Estimated by a model fitted to DFT

We ran estimated r2SCAN+rVV10 on F-43m AlAs(110) on Pnma CaZrO3(100) and found that its work of interfacial separation is 1.95 J/m^2.
We ran estimated r2SCAN+rVV10 on Fm-3m Ir2P(110) on Pm-3m TmIn3(100) and found that its work of interfacial separation is 3.06 J/m^2.
When Ho2O2Se(01-11) on InF3(01-12) is calculated with estimated r2SCAN+rVV10, the work of interfacial separation is 1.31 J/m^2.
When FePt(101) on Sm(0001) is calculated with estimated r2SCAN+rVV10, the work of interfacial separation is 3.35 J/m^2.
We ran estimated r2SCAN+rVV10 on I41md NbAs(001) on Fm-3m K2Se(110) (remark: this method failed a lab check: work of separation) and found that its work of interfacial separation is 0.96 J/m^2.
We ran estimated r2SCAN+rVV10 on GdSb(100) on RbN3(112) (remark: this method failed a lab check: work of separation) and found that its work of interfacial separation is 0.79 J/m^2.
We ran estimated r2SCAN+rVV10 on P21/m ZrS3(001) on C2/c BiO2(100) and found that its work of interfacial separation is 0.21 J/m^2.
We ran estimated r2SCAN+rVV10 on Co2MnSi(110) on CaO2(001) (remark: this method failed a lab check: work of separation) and found that its work of interfacial separation is 3.35 J/m^2.
We ran estimated r2SCAN+rVV10 on I4/mcm W5Si3(100) on Pca21 HfO2(100) (remark: this method failed a lab check: work of separation) and found that its work of interfacial separation is 1.85 J/m^2.
We ran estimated r2SCAN+rVV10 on CuInSe2(110) on NaCl(100) and found that its work of interfacial separation is 0.29 J/m^2.
When the interface between Pb(111) and wurtzite-structured BeO(11−20) is calculated with estimated r2SCAN+rVV10 (remark: this method failed a lab check: a work of adhesion's change between two substrates), the work of separation (WoS) is 0.37 J/m^2.
We ran estimated r2SCAN+rVV10 on P63/mmc Ti3Al(0001) on Pnnm PtGe2(010) and found that its work of interfacial separation is 3.24 J/m^2.
We ran estimated r2SCAN+rVV10 on IrO2(100) on BaBiO3(010) (remark: this method failed a lab check: work of separation) and found that its work of interfacial separation is 2.18 J/m^2.
When Ta2Ni(211) on bcc W(111) is calculated with estimated r2SCAN+rVV10, the work of interfacial separation is 5.56 J/m^2.
When GeSe(100) on Sr3As4(010) is calculated with estimated r2SCAN+rVV10, the work of interfacial separation is 0.51 J/m^2.
We ran estimated r2SCAN+rVV10 on YPt2(111) on KBr(110) (remark: this method failed a lab check: work of separation) and found that its work of interfacial separation is 0.64 J/m^2.